Compound, Symmetry, Case, Theory, Remark, Result
Cs3CoI5, Pnma, interstitial Cs, ML-hybrid DFT (HSE06), further charges may be stable, (1+/0) charge transition level above the VBM 2.6 eV
Ho6Os2In, Immm, -, ML-DFT (r2SCAN), -, K_0 72 GPa
TiZn8MoAs8, P63mc, -, ML-hybrid DFT (HSE06), -, estimated energy gap 0.2 eV
Ca3Al3SbSi2O14, P321, interstitial H, "an ML model of the study of a defect (r²SCAN, against HSE06's band edges)", further charges may be stable, "defect formation energy E_f (E_F at midgap, most favorable chemical potentials) 0.8 eV"
Co (0001)/lithium niobate-structured LiTaO3 (11−20), -, -, ML-r²SCAN+rVV10, this method failed a lab check, work of separation W_sep 1.5 J/m2
Mo (110)/Ta-ended TaN (0001) (tungsten carbide type), -, -, ML-r²SCAN+rVV10, this method failed a lab check, work of separation W_sep 6.0 J/m2
Zn3V2O3S4, P6_3, for T = 300 K, ML-DFT (r2SCAN), -, monoisotopic lattice thermal conductivity 4 W/mK
Ge4Ni3, Immm, (011) surface, ML-DFT (r2SCAN), -, workfunction 4.7 eV
(010)-oriented Al11AgBiNb3O16 surface, Cm, -, ML-DFT (r2SCAN), -, γ_surf 1.7 J/m2
(10-10)-oriented La2Cu6P3 surface, P-62m, -, ML-DFT (r2SCAN), -, workfunction 3.1 eV
K3Ga14AgAu9, I4mm, -, ML-r²SCAN+rVV10, -, E_f -0.2 eV per atom
VB2 (10-12) [P6/mmm] contact to YBO3 (100) [Cmcm], -, -, ML-r²SCAN+rVV10 with HSE06 band edges, this method failed a lab check, E_c − E_F at the interface 2.9 eV